A fitted model's guesses for possibly hypothetical materials (not simulated directly)

ML-PBEsol gives CaPu2ZnSb2 (space group Fm-3m) a resistivity at 300 K of 87 μΩ cm. ML-PBEsol predicts that Ca12Eu3Co4Sn17 (space group P4/mmm) has a resistivity at 300 K of 69 μΩ cm. ML-PBEsol+SOC predicts that PdMg3 (space group R-3m) has a resistivity at 300 K of 8.9 μΩ cm. ML-PBEsol gives PoBi2Rh3 (space group C2/m) a resistivity at 300 K of 46.4 μΩ cm. ML-r2SCAN gives Y9Re14Si14Ag (space group I4/mmm) a resistivity at 300 K of 104 μΩ cm. ML-PBEsol gives Mg3AlAg4Ge5 (space group C2/m) a resistivity at 300 K of 24.0 μΩ cm. ML-r2SCAN gives Lu3AlNi5Te5 (space group Pbcn) a resistivity at 300 K of 72 μΩ cm. ML-PBEsol+SOC predicts that ordered Hf0.25Zr0.75C (space group Pm-3m) has a resistivity at 300 K of 17.1 μΩ cm. ML-r2SCAN predicts that MnCoGe2 (space group P21/m) has a resistivity at 300 K of 47 μΩ cm. ML-r2SCAN predicts that TiNbZnIn (space group Pmmm) has a resistivity at 300 K of 20.1 μΩ cm. ML-r2SCAN gives full-Heusler Co2MnAl a resistivity at 300 K of 27.9 μΩ cm. ML-PBEsol+SOC predicts that YSc5Al5Pt (space group P21212) has a resistivity at 300 K of 118 μΩ cm. ML-PBEsol predicts that ScTi2Ir3 (space group C2/m) has a resistivity at 300 K of 28.0 μΩ cm. ML-r2SCAN gives Sc3MnNbAl5Rh4 (space group R-3m) a resistivity at 300 K of 51 μΩ cm. ML-r2SCAN gives Y5PtAg4 (space group P4/mmm) a resistivity at 300 K of 24.4 μΩ cm. ML-r2SCAN gives Ni3Ga4 (space group Immm) a resistivity at 300 K of 11.1 μΩ cm. ML-PBEsol predicts that PtBe4Al (space group F-43m) has a resistivity at 300 K of 15.4 μΩ cm. ML-r2SCAN gives MgNi2Al (space group Fm-3m) a resistivity at 300 K of 5.3 μΩ cm. ML-r2SCAN predicts that LaMoSn (space group P-62m) has a resistivity at 300 K of 162 μΩ cm. ML-r2SCAN predicts that Fe4Pt5Zn (space group P4/mmm) has a resistivity at 300 K of 6.5 μΩ cm. ML-r2SCAN gives CaNi2Ga2 (space group I4/mmm) a resistivity at 300 K of 14.8 μΩ cm. ML-r2SCAN gives Sc5Al2Te2 (space group Cmce) a resistivity at 300 K of 125 μΩ cm. ML-PBEsol gives Sb3Se4 (space group R-3m) a resistivity at 300 K of 82 μΩ cm. ML-r2SCAN predicts that Sc6RhSe2S3 (space group C2/m) has a resistivity at 300 K of 88 μΩ cm. ML-r2SCAN predicts that MnZn2Sb2Pb (space group Pm-3m) has a resistivity at 300 K of 56 μΩ cm. ML-r2SCAN gives ordered LuSe0.2S0.8 (space group R-3m) a resistivity at 300 K of 42.5 μΩ cm. ML-r2SCAN predicts that AlSnIr6 (space group Immm) has a resistivity at 300 K of 38.4 μΩ cm. ML-r2SCAN predicts that Zr2PdGe (space group P2) has a resistivity at 300 K of 93 μΩ cm. ML-r2SCAN gives Pr3Ga11 (space group Immm) a resistivity at 300 K of 37.0 μΩ cm. ML-r2SCAN predicts that HoOs12 (space group Fm-3m) has a resistivity at 300 K of 52 μΩ cm. ML-r2SCAN predicts that Dy12Mn5C15 (space group Imm2) has a resistivity at 300 K of 142 μΩ cm. ML-r2SCAN predicts that BaSrCoRh2 (space group P-1) has a resistivity at 300 K of 70 μΩ cm.